Estimated by a model fitted to DFT

surrogate r2SCAN+rVV10 predicts that TlBr(110)/CdTe(110) has a work of separation per unit area of 0.3 J/m^2.
surrogate r2SCAN+rVV10 gives I4/m Nb5Te4(110) on I4/mmm Ba2PbO4(110) (remark: this method failed a lab check: work of separation) a work of separation per unit area of 1.9 J/m^2.